Properties predicted by machine learning for known or invented materials

We ran ML-r2SCAN meta-GGA on Ag3 F12 Ta1 (space group P-1) (remark: without LO-TO splitting) and found that its top optical phonon is 671 cm⁻¹.
We ran ML-PBEsol+U on Ag1 Cu1 F3 (space group Pbam) (remark: without LO-TO splitting) and found that its top optical phonon is 497 cm⁻¹.
When C2H14F4O5SZr (space group P-1) is calculated with ML-r²SCAN+rVV10 (remark: without LO-TO splitting), the top optical phonon is 3564 cm⁻¹.
When C4H11NO2S (space group Pmn21) is calculated with ML-r²SCANh (remark: without LO-TO splitting), the top optical phonon is 3301 cm⁻¹.
When Bi2 Fe2 O9 Ti2 (space group P-1) is calculated with ML-r²SCAN+U (remark: without LO-TO splitting), the top optical phonon is 733 cm⁻¹.
We ran ML-r2SCAN meta-GGA on C5H7FO4 (space group P21/c) (remark: without LO-TO splitting) and found that its top optical phonon is 3216 cm⁻¹.
We ran ML-r2SCAN meta-GGA on BAsO3 (space group P213) (remark: without LO-TO splitting) and found that its top optical phonon is 1441 cm⁻¹.
We ran ML-r²SCAN+rVV10 on Bi2 O10 Te2 W1 (space group C2/c) (remark: without LO-TO splitting) and found that its top optical phonon is 875 cm⁻¹.
We ran ML-r²SCAN+U on CdTiO3 (space group P-1) (remark: without LO-TO splitting) and found that its top optical phonon is 821 cm⁻¹.
When Cu2 O2 Sr1 (space group Pnma) is calculated with ML-r2SCAN meta-GGA (remark: without LO-TO splitting), the top optical phonon is 622 cm⁻¹.
When S6 Sn1 Y3 (space group R-3) is calculated with ML-r2SCAN meta-GGA (remark: without LO-TO splitting), the top optical phonon is 329 cm⁻¹.
When Zn2InPS2 (space group Pca21) is calculated with ML-r²SCAN+rVV10 (remark: without LO-TO splitting), the top optical phonon is 366 cm⁻¹.
When Mg4Te3S (space group Fmm2) is calculated with ML-r²SCAN+rVV10 (remark: without LO-TO splitting), the top optical phonon is 336 cm⁻¹.
When perovskite lanthanum tungsten nitride is calculated with ML-r2SCAN meta-GGA (remark: without LO-TO splitting), the top optical phonon is 980 cm⁻¹.
When O32 Pd23 Pt1 Sr8 (space group I-4m2) is calculated with ML-r2SCAN meta-GGA (remark: without LO-TO splitting), the top optical phonon is 631 cm⁻¹.
When Ca3 Ge3 La2 O12 (space group Ia-3d) is calculated with ML-r2SCAN meta-GGA (remark: without LO-TO splitting), the top optical phonon is 793 cm⁻¹.